| Crystal | Space group | Functional | Estimated least direct gap with spin-orbit coupling [eV] |
|---|---|---|---|
| KScTe4 | P63/mmc, no. 194 | ML-r2SCAN+rVV10 | 0.71 |
| LiSrAsS3 | P21/c | ML-r2SCAN | 2.23 |